# Learned estimates of DFT results for materials that may not exist

At the ML-r2SCAN+rVV10 level, Nb(110) on CeO2(111) (fluorite structure) (remark: this method failed a lab check) shows a work of separation W_sep of 2.73 J m⁻².